Estimates, from a fitted model

Columns: ML-estimated bandgap [electronvolts]; ML-estimated thermal conductivity [W/(cm K)]; ML-estimated volume per atom [Å³]; ML-estimated melting temperature [K]
Cd4SiS6As0.0035Sb0.0015, 2.8 0.0152 22.9 1370
EuTaO4 (europium tantalate), 4.4 0.0446 12.57 2200
FeO9Se3Y, 2.7 0.0209 14.02 985
MoSe3, 1.0 0.050 22.1 1093
O7Pr3Te, 3.8 0.0168 14.45 2083
B2MnN2O2, 3.4 0.107 10.01 1305
Ga6Hg5Se15Zn, 1.6 0.0097 25.3 1105
Cu3VO0.02Te0.98S3, 1.1 0.0253 20.7 1227
K9S24Sb13, 1.8 0.0123 28.0 785
V0.1Mo0.9Se2, 1.3 0.151 19.95 1459
GaAs0.79P0.21, 1.7 0.128 22.1 1426
Cu6I2S5, 1.5 0.0158 19.71 952
O6RbSbW, 3.3 0.0254 15.06 1509
HfMgN2, 2.6 0.114 11.11 2834
NbCu4S4, 2.0 0.0191 18.24 1331
Rb2BaV2Se11, 1.3 0.0052 29.2 933
GaS3Y, 2.9 0.0202 22.7 1383
Si0.2Ge0.8O2 (P3221, no. 154), 5.9 0.062 12.94 1348
GePdSe4, 1.2 0.053 23.7 924
Zn0.43Se0.57Cd0.5O0.5, 1.8 0.0223 19.41 1326
Sr2Ni0.74Zn0.26TeO6, 3.9 0.0243 12.40 1825
K2PdBr0.63Cl3.37, 1.8 0.0113 29.7 733
C4Ga4Si, 2.0 0.096 12.40 1454
N2SnSr, 1.8 0.075 14.64 1701
NaTaBr5.5I0.5, 2.2 0.0055 32.3 645
ZnCd3(SCl2)2, 3.3 0.0100 24.1 944
BiFeS9Se3, 1.2 0.0129 24.8 613
Ag2B2OSe3, 2.4 0.0074 18.99 832
Ba3BiF3S3, 1.9 0.0101 24.0 1411
Mg0.95Zn0.05O, 7.3 0.174 9.31 2646
NaNb3O12Zr2, 3.9 0.0205 11.72 1807
Ag5GaSe4, 1.0 0.00291 22.4 1080